Surrogate-model predictions

Within estimated HSE06, W substituting for Hf in the first coordination shell of the Ta-on-Hf substitution in monoclinic HfO2 is found to have a binding energy for E_F pinned at the host's own trapped hole's level of -0.27 eV. The first-neighbour pair formed by an extra Mn atom between lattice sites and the Fe-on-Ga substitution in wurtzite GaN was studied in surrogate HSE06, where its binding energy with pair and constituents neutral equals 1.09 eV. Within ML-estimated HSE06, the O_N-Sn_Al pair in wurtzite AlN is found to have a binding energy (positive if they attract) (O_N(+1) + Sn_Al(-1) → O_N–Sn_Al(0)) of 2 eV. O occupying one C site paired with the Sc_Si substitutional defect at nearest-neighbour distance in 4H-SiC was studied in ML-predicted HSE06, where its charge-conserving binding energy for O_C(+2) + Sc_Si(-1) → O_C–Sc_Si(+1) equals 2.41 eV. Within ML-predicted HSE06, substitutional niobium on the aluminum sublattice next to an aluminum vacancy in α-Al2O3 is found to have a binding energy of the complex formed via Nb_Al(+1) + v_Al(-3) → Nb_Al–v_Al(-2) of 1.8 eV. Within ML-predicted HSE06, a complex of Cl in an interstitial position and vanadium in an interstitial position in diamond cubic silicon (Fd3̄m, cubic) is found to have a pair binding energy for Clᵢ (q = 0) + vanadiumᵢ (q = 0) ⇌ (Clᵢ–vanadiumᵢ) (q = 0) (energy cost of separating the pair) of 1.41 eV.